Ga2HfZr9 [Pmmm]; ML-DFT (r2SCAN); shear modulus 48 GPa